Learned estimates of DFT results for real and hypothetical materials:

With ML-DFT (r2SCAN), we obtain for the (10-13) surface of HfZnP (P3m1) an energy of chlorine adsorption with the regularized-restored SCAN (r²SCAN) functional of -2.2 eV.

With ML-RPBE, we obtain for a (102) slab of Ru7GaN2 (P4/mmm) an energy of hydrogen adsorption with the revised Perdew–Burke–Ernzerhof (RPBE) functional of -0.5 eV.

With ML-DFT (r2SCAN), we obtain for the (101) surface of Ba4AlSi3 (Amm2) a r²SCAN adsorption energy of CH3 of 0.0 eV.

With ML-RPBE, we obtain for the (001) surface of Fe5Co8Si17Mo8 (C2/m) a RPBE adsorption energy of CO of -1.6 eV.

Calculations on a (01-1) slab of BaHfSe3 (P-1) with ML-RPBE yield a RPBE adsorption energy of CO of -0.3 eV.

Calculations on a (0001) slab of Ba3Zn3Bi (P6_3/m) with an ML model of the study of adsorption in HSE06+D4 (starting from r2SCAN's structures) yield a ΔE_ads of H (HSE06-D4) of -0.5 eV.

With an ML model of the study of adsorption in HSE06 (starting from r2SCAN's structures), we obtain for a (30-1) slab of Li9Ti20Sb30 (C2) a HSE06 adsorption energy of Cl of -1.8 eV.

Calculations on a (201) slab of Tm-124 (Ba2TmCu4O8) with ML-RPBE yield an energy of carbon adsorption with the revised Perdew–Burke–Ernzerhof (RPBE) functional of 3.1 eV.

Calculations on a (001) slab of Sr2InZn3 (Cm) with ML-DFT (r2SCAN) yield a r²SCAN adsorption energy of CH3 of 0.4 eV.

Calculations on a (101) slab of Li2S (Cmcm) with ML-DFT (r2SCAN) yield an energy of hydrogen adsorption with the regularized-restored SCAN (r²SCAN) functional of 1.8 eV.

Calculations on a (0001) slab of MnGe2Sb4 (R-3m) with ML-RPBE yield an energy of hydrogen adsorption with the revised Perdew–Burke–Ernzerhof (RPBE) functional of 0.7 eV.

Calculations on a (110) slab of ScZrRhCu (F-43m) with ML-DFT (r2SCAN) yield an energy of hydrogen adsorption with the regularized-restored SCAN (r²SCAN) functional of -0.9 eV.

With an ML model of the study of adsorption in HSE06+D4 (starting from r2SCAN+rVV10's structures), we obtain for a (010) slab of BiIn2PSe6 (Cm) a ΔE_ads of H (HSE06-D4) of -0.2 eV.

Calculations on a (101) slab of TiCu2In7 (I4/mmm) with an ML model of the study of adsorption in HSE06+D4 (starting from r2SCAN's structures) yield a ΔE_ads of H (HSE06-D4) of -0.3 eV.

Calculations on the (01-12) surface of TaVC2 (R-3m) with ML-DFT (r2SCAN) yield an energy of hydrogen adsorption with the regularized-restored SCAN (r²SCAN) functional of -0.3 eV.

Calculations on a (0001) slab of PbY4N3 (P6_3/mmc) with ML-RPBE yield a RPBE adsorption energy of OH of -2.6 eV.

Calculations on a (01-15) slab of Ca3Hf5N8 (R-3m) with ML-RPBE yield a RPBE adsorption energy of COOH of -1.2 eV.

Calculations on the (21-30) surface of HgC6 (P6/mmm) with ML-RPBE yield a RPBE adsorption energy of CO of -0.6 eV.

Calculations on a (103) slab of TmSc3CuSi7Ir6 (I4/mmm) with ML-RPBE yield an energy of hydrogen adsorption with the revised Perdew–Burke–Ernzerhof (RPBE) functional of -0.5 eV.

With ML-DFT (r2SCAN), we obtain for a (103) slab of TaVGa (Imma) a r²SCAN adsorption energy of H2O of -1.0 eV.

With ML-DFT (r2SCAN), we obtain for the (0001) surface of Rb2Na3Lu5O10 (R-3m) a r²SCAN adsorption energy of NH3 of -0.8 eV.

Calculations on the (010) surface of Pd48Zn6As (Pmm2) with ML-RPBE yield a RPBE adsorption energy of CO of -1.5 eV.

With ML-RPBE, we obtain for the (101) surface of CaMnCr5As2P2 (Pm) an energy of hydrogen adsorption with the revised Perdew–Burke–Ernzerhof (RPBE) functional of -0.5 eV.

With ML-BEEF-vdW, on RPBE's structures, we obtain for a (001) slab of Tb2SnTe4 (P2/m) a ΔE_ads of O* (DFT, BEEF-vdW) of 0.6 eV.

Calculations on a (001) slab of La13AlSn6Bi3Sb2 (P4/nmm) with ML-RPBE yield an energy of nitrogen adsorption with the revised Perdew–Burke–Ernzerhof (RPBE) functional of -0.5 eV.

With ML-RPBE, we obtain for the (190) surface of CuPtPbS2 (Cmc21) an energy of chlorine adsorption with the revised Perdew–Burke–Ernzerhof (RPBE) functional of -0.3 eV.

Calculations on a (110) slab of Hf2Rh2Bi (P4/mbm) with ML-RPBE yield an energy of carbon adsorption with the revised Perdew–Burke–Ernzerhof (RPBE) functional of 2.2 eV.

Calculations on a (31-1) slab of Ti4Zn2O (C2/m) with ML-RPBE yield an energy of carbon adsorption with the revised Perdew–Burke–Ernzerhof (RPBE) functional of 0.4 eV.

With ML-RPBE, we obtain for a (22-1) slab of Ag2ZrS3 (C2/m) an energy of oxygen adsorption with the revised Perdew–Burke–Ernzerhof (RPBE) functional of 1.4 eV.

With ML-RPBE, we obtain for a (100) slab of Nb3Rh (Pm-3n) an energy of carbon adsorption with the revised Perdew–Burke–Ernzerhof (RPBE) functional of 1.1 eV.

Calculations on a (101) slab of LaPd2Cu (I4/mmm) with ML-DFT (r2SCAN) yield an energy of sulfur adsorption with the regularized-restored SCAN (r²SCAN) functional of -2.5 eV.

With ML-BEEF-vdW, on RPBE's structures, we obtain for a (001) slab of SrBi2O4 (Pnma) a ΔE_ads of H* (DFT, BEEF-vdW) of 0.6 eV.